These calculated values have been blurred a little, so none is exact.

For C migration by the vacancy mechanism in SiO2 (P3221, α-quartz, on O's site, paired with a vacancy of O, charge 0, unpaired electrons: 2) (remark: The r2SCAN search in the smaller supercell gave a path whose top lies 0.2 eV above this path's highest saddle in that same cell), the 3D migration barrier at the approximate r2SCAN meta-GGA level of theory is 3.78 eV.
For reference, the approximate r2SCAN+rVV10 with HSE06 band edges electron barrier from GaS into ZnPS3 for a vertical ZnPS3/GaS heterostructure of monolayers is 0.32 eV.
When PbI2 on PtSSe is treated with approximate r2SCAN+rVV10 with HSE06 band edges, the electron barrier from PtSSe into PbI2 is 0.28 eV.
Within approximate dielectric-dependent hybrid + SOC, the hole barrier from Y0.5Bi0.5Al0.25In0.75O3 into KNbO3 for the Y0.5Bi0.5Al0.25In0.75O3/KNbO3 interface on a (001) KNbO3 substrate comes to 0.54 eV.
For reference, the approximate r2SCAN meta-GGA impurity segregation energy (interface minus bulk InP) for carbon sitting on arsenic or phosphorus sites where the In0.5Ga0.5As layer meets the underlying InP(001) (1.43×10¹⁴ per cm²) is about -0.14 eV.
Turning to MgBr2 on MoSi2N4, the approximate r2SCAN+rVV10 with HSE06 band edges electron barrier from MoSi2N4 into MgBr2 amounts to about 1.26 eV.
The approximate r2SCAN with hybrid band edges functional places the ΔEc (barrier for electrons) for the interface between a-La0.8Zr0.2O1.6 and 4H-SiC (remark: a learned potential made the glass; this method failed a lab check: barrier for electrons) at about 0.0 eV.
The approximate r2SCAN+rVV10 result for the work of interfacial separation of an Al (100)/KNdS2 (10-14) stack (remark: this method failed a lab check: work of separation) is 0.9 J/m².
Method: approximate HSE06 + SOC; property: electron barrier from MgS0.375Se0.625 into MgSe0.9375Te0.0625; structure: MgS0.375Se0.625/MgSe0.9375Te0.0625 on InP(001); value: about -0.01 eV.
The predicted solute partitioning energy from silicon into Si0.75Ge0.25 for Na as an interstitial at the interface of Si0.75Ge0.25 on Si(001) (1.69×10¹⁴ per cm²) (remark: the alloy is an ordered stand-in), using approximate HSE06 hybrid DFT, is about -0.12 eV.
The approximate r2SCAN meta-GGA functional places the binding energy Eb (positive if bound) for N_O× + N_O• -> (N_O–N_O)• for a nearest-neighbor N_O–N_O pair in alpha-quartz germanium dioxide (P3121) at 2.84 eV.
Entry for Al in place of Ga or In at the interface of In0.25Ga0.75N on GaN(0001) (2.85×10¹⁴ per cm²): approximate HSE06 hybrid DFT partition energy in In0.25Ga0.75N relative to GaN = -0.1 eV.
